| formula | space group | case | method | remark | result |
|---|---|---|---|---|---|
| LaCr2In20 | Fd-3m | (100) surface | ML-DFT (r2SCAN) | - | work function φ 4.03 eV |
| TiAl3 on Si(001), with segregated Se | - | - | ML-r²SCAN with HSE06 band edges | this method failed a lab check | n-SBH 0.28 eV |